# Neural-network predictions for real and hypothetical materials (not calculations)

Q: What does ML-r2SCAN with spin–orbit coupling give for Tl₄SiGeSe₆ [No. 145]?
A: The linear spin-splitting coefficient for holes is 0.1963 eV Å.